{"compound": "RbNbH2Cl8", "space_group": "P-1, #2", "method": "ML-r2SCAN+rVV10", "effective mass of electrons [m_e]": 5.3}
{"compound": "Ba3Zr2O7", "space_group": "I4/mmm, #139", "method": "ML-r2SCAN, without spin-orbit coupling, over all directions", "effective mass of electrons [m_e]": 0.62}
{"compound": "Na2MgAl2Si4O13", "space_group": "C2, #5", "method": "ML-r2SCAN meta-GGA", "effective mass of electrons [m_e]": 0.48}
{"compound": "ZnMn2MoO6", "space_group": "R3", "method": "ML-r2SCAN meta-GGA", "effective mass of electrons [m_e]": 2.35}